To the reader: each result here is what a machine-learned model estimates the named functional would give, not a calculation or measurement. Some random noise has been added.

The segregation energy per dopant atom for phosphorus on a host lattice site at the junction of LaC2 and Si (100) (remark: an idealized interface), according to estimated DFT (r2SCAN), is -1.6 eV.
The table lists the estimated hybrid DFT (HSE06) binding energy of the complex (neutral pair from neutral constituents, energy cost of separating the pair) for a pair made of Ru in an interstitial position and a Br substitutional on O (Ru<sub>i</sub>–Br<sub>O</sub>) in rhombohedral LaAlO<sub>3</sub> (R-3c, no. 167) as about 0.2 eV.
[estimated hybrid DFT (HSE06)] The Eb (neutral defects, positive = bound) for Cu on Ga's site next to interstitial O in β-Ga2O3 (C2/m) is about 0.5 eV.
With exchange and correlation described by estimated hybrid DFT (HSE06), the pairing energy (> 0 is attractive) for neutral defects for F on O's site next to Se on O's site in HfO2 (Pca21) is about 0.2 eV.
The estimated r2SCAN+rVV10 prediction for the relaxed interfacial work of separation of the Cu (001)/MgF2 (110) (rutile structure) boundary decorated with a sheet density of 8.8e14 hydrogen atoms per cm² (remark: this method failed a lab check: a work of adhesion's change between two substrates) is 0.6 J/m^2.
We report the estimated hybrid DFT (HSE06) binding energy (neutral pair from neutral constituents, positive = bound) for the Bi_{O}–Zn_{Ge} complex in α-quartz germanium(IV) oxide (P3121, no. 152) as 5.07 eV.
If you need the binding energy for neutral defects (energy released on pairing) for Ba on Hf's site next to interstitial Pt in HfZrO4 (Pc, an ordered alloy), estimated hybrid DFT (HSE06) gives about 5.6 eV.
The predicted pair binding energy (positive means attraction) for neutral defects for the Nb-Al pair (Nb$_\text{i}$–Al$_\text{i}$) in Si-I, using estimated hybrid DFT (HSE06), is about 1.4 eV.
In the case of P on Si's site next to interstitial Ag in diamond cubic Si (Fd-3m), the binding energy (positive if they attract) (between neutral defects) from estimated hybrid DFT (HSE06) is 0.2 eV.
Property: relaxed separation energy per unit area; system: the interface between Sn (100) and LiTaO3 (10-10) (lithium niobate structure) containing 2.8 magnesium atoms per square nanometre (remark: this method failed a lab check: a work of adhesion's change between two substrates); estimated r2SCAN+rVV10 value: 1.1 J/m^2.
Next is a single hydrogen interstitial at the interface between ScSi and Si (111) (remark: an idealized interface), where estimated DFT (r2SCAN) puts the solute segregation energy (energy with the dopant at its preferred interface site less that with it in the semiconductor) at about -1.65 eV.
In this work, the relaxed interfacial work of separation for an interface holding boron at a coverage of 0.60 ML between CuZn (110) and WSi2 (001) (molybdenum disilicide structure) (remark: this method has passed no lab check, and failed one on pairs that react) at the estimated r2SCAN+rVV10 level is 2.53 J/m^2.
The estimated hybrid DFT (HSE06) result for the incremental binding energy (separate cluster and interstitial minus the combined complex, all neutral) of tantalum at an interstitial site attached to the N3V complex in Ge is 4.95 eV.
For the Zn$_{i}$-Ta$_{Al}$ complex in AlAs (aluminum arsenide), estimated hybrid DFT (HSE06) gives the pair binding energy for neutral pair from neutral constituents (energy released on pairing) as 0.6 eV.
Estimated hybrid DFT (HSE06) predicts the binding energy (positive if they attract) (between neutral defects) for an Al–Sn defect pair (Al_{i}–Sn_{Cd}) in zinc-blende cadmium(II) telluride (F-43m) to be 0.7 eV.
With the estimated DFT (r2SCAN) functional, the interfacial work of separation (both surfaces relaxed, impurity retained by the one that binds it more strongly) for the Cu (111)/MgF2 (100) (rutile structure) boundary decorated with an amount of boron equivalent to 1/2 ML (remark: not checked against measurements) works out to 0.02 J/m^2.
The entry for an interface holding 1.44 ML of nitrogen between Pb (001) and WO2 (111) (tugarinovite structure) (remark: not checked against measurements) records the estimated DFT (r2SCAN) work of separation after relaxation as about 0.5 J/m^2.
Estimated DFT (r2SCAN) predicts the segregation energy per atom (most stable interface position minus a position inside the semiconductor) for the beryllium-on-Ge substitution at the Ge (111) face beneath a layer of Hf5Si3 (remark: an idealized interface) to be -1.7 eV.
